| formula | space group | method | resistivity ρ at 300 K [μΩ-cm] |
|---|---|---|---|
| tetragonal CoBe2Si | I-4m2, tetragonal | ML-PBEsol | 13 |